Calculated results with some random noise added

Within approximate HSE06, a complex of Sc substituting for Si and the O interstitial at nearest-neighbour separation in 4H-SiC is found to have a binding energy, neutral complex from neutral partners of 1.41 eV. Within approximate HSE06, the F_O-La_Hf pair in polar orthorhombic HfO2 is found to have a binding energy of the neutral pair of 5.37 eV. Within approximate HSE06, the F_O-Si_Zr pair in monoclinic ZrO2 is found to have a Fermi-level-dependent binding energy at mid-gap of 0.45 eV. Within approximate HSE06, the 1NN complex of a vacancy left by a missing S atom with the Ag_Zn substitutional defect in zinc-blende ZnS (space group F-43m) is found to have a binding energy for Ag_Zn(-1) + v_S(0) → Ag_Zn–v_S(-1) of 1.49 eV. A complex of S at an O site and the O vacancy in wurtzite ZnO was studied in approximate HSE06, where its binding energy (positive if they attract) (Fermi level at mid-gap) equals 0.13 eV. The nearest-neighbour pair of N on the O sublattice and the N-on-O substitution in cuprite Cu2O was studied in approximate HSE06, where its binding energy in the neutral charge state equals -0.03 eV. Within approximate HSE06, the As_C-Si_C pair in cubic diamond (C) is found to have an energy lowering upon pairing, As_C(0) + Si_C(0) + e⁻ → As_C–Si_C(-1) of -0.83 eV. The Mn_Ga-V_N complex in wurtzite GaN was studied in approximate HSE06, where its binding energy with pair and constituents neutral equals 2.45 eV. Within approximate HSE06, the H_i defect and one H atom in an interstitial position on neighbouring sites in zinc-blende GaSb is found to have an equilibrium binding energy at the valence band's top of 0.94 eV. Within approximate HSE06, Al at a site normally held by Hf in the first coordination shell of a single Al atom replacing Hf in HfZrO4 (space group Pc) (an ordered alloy) (remark: the host may rearrange around Al_Hf–Al_Hf(0)) is found to have a binding energy of the pair in charge state 0 of 1.57 eV. F substituting for O adjacent to one F atom in place of a host O atom in rutile GeO2 was studied in approximate HSE06, where its binding energy (positive if they attract) (between neutral defects) equals -0.61 eV. Within approximate HSE06, a complex of the Si monovacancy and the Se-on-Si substitution at nearest-neighbour separation in c-Si is found to have a pair binding energy at total charge +1 of 2.57 eV. One Zn atom in place of a host Al atom directly beside S at a site normally held by N in wurtzite AlN was studied in approximate HSE06, where its complex binding energy, S_N(+1) + Zn_Al(-1) → S_N–Zn_Al(0) equals 1.09 eV. A nearest-neighbor pair of a P_S substitution and a P atom occupying a S site in bulk 2H-MoS2 was studied in approximate HSE06 (remark: P_S–P_S(-2) has its parts in two layers), where its association energy for P_S(-1) + P_S(-1) → P_S–P_S(-2) equals -0.27 eV. Within approximate HSE06, a C_O substitution next to a Li_i interstitial in α-quartz SiO2 is found to have a reaction energy gain for C_O(-1) + Li_i(+1) → C_O–Li_i(0) of 2.13 eV. C on O's site next to Cl on O's site in β-Ga2O3 was studied in approximate HSE06, where its binding energy (positive if they attract) (between neutral defects) equals 0.01 eV. Within approximate HSE06, the nearest-neighbour pair of the Zn-on-Ga substitution and substitutional W on the In site in InGaZnO4 (space group P2/m) (an ordered alloy) is found to have a complex binding energy for total charge 0 of 0.09 eV. Within approximate HSE06, a single Al atom replacing La and the O vacancy side by side in A-type La2O3 is found to have a complex binding energy, Al_La(0) + v_O(0) → Al_La–v_O(0) of 0.15 eV. Within approximate HSE06, a Si_Al substitution beside lanthanum replacing an aluminum atom in α-Al2O3 (space group R-3c) is found to have a binding energy (Fermi level at the valence band's top) of -0.33 eV. A complex of Y on the Zr site and an O vacancy in zircon, ZrSiO4 was studied in approximate HSE06, where its fixed-charge binding energy (q = +1) equals 0.83 eV. Within approximate HSE06, the C_As-V_Al complex in zinc-blende AlAs (remark: C_As–v_Al can rearrange into a lower defect; v_Al can rearrange into a lower defect) is found to have a binding energy (Fermi level at the conduction band's bottom) of -1.38 eV. Within approximate HSE06, the first-neighbour pair formed by the Sn_Ga substitutional defect and the Cu_Ga substitutional defect in zinc-blende GaAs (space group F-43m) is found to have a pair binding energy for a Fermi level at the valence band's top of 0.44 eV. A La atom occupying a Hf site paired with La on the Hf site in zircon-type HfSiO4 was studied in approximate HSE06, where its pair binding energy (La_Hf(-1) + La_Hf(-1) → La_Hf–La_Hf(-2)) equals -0.65 eV. A complex of N at an O site and a H_i interstitial in anatase TiO2 was studied in approximate HSE06, where its charge-neutral pair binding energy equals 2.49 eV. Within approximate HSE06, the Si-on-B substitution as a nearest neighbour of substitutional Si on the B site in zinc-blende BAs is found to have a charge-conserving binding energy for Si_B(+1) + Si_B(+1) + e⁻ → Si_B–Si_B(+1) of -0.69 eV. P on Te's site next to a vacancy of Te in zinc-blende ZnTe was studied in approximate HSE06 (remark: P_Te–v_Te can rearrange into a lower defect; v_Te can rearrange into a lower defect), where its binding energy (positive if they attract) (Fermi level at the valence band's top) equals 0.62 eV. One Al atom in place of a host Si atom in the first coordination shell of one O atom in an interstitial position in β-Si3N4 was studied in approximate HSE06, where its binding energy in the neutral charge state equals 0.31 eV. A vacant oxygen site beside a lithium atom occupying a beryllium site in wurtzite BeO was studied in approximate HSE06, where its complex binding energy for total charge +1 equals 1.69 eV. Na at a site normally held by Ca and La at a site normally held by Ca side by side in fluorite CaF2 was studied in approximate HSE06, where its neutral-state association energy equals 7.97 eV. Within approximate HSE06, the nearest-neighbour configuration of a vacancy on the O sublattice and Si substituting for In in bixbyite In2O3 is found to have a binding energy (positive if they attract) (Si_In(+1) + v_O(+2) → Si_In–v_O(+3)) of 0.68 eV.